Neural-network predictions for possibly hypothetical materials.

[ML-r2SCAN meta-GGA] LaY7N4O6 (space group P63mc): B0 = 141 GPa
[ML-RPBE] (001)-oriented ScMg3Si4 surface (space group Pmm2): ΔE_H (RPBE) = -0.03 eV
[ML-HSE06 hybrid DFT] CuPd4O5 (space group P42/m): estimated energy gap = 1.57 eV
[ML-r2SCAN+rVV10 and PBEsol+U] Cs2CdSnTe4 (space group Fddd): εs = 9.7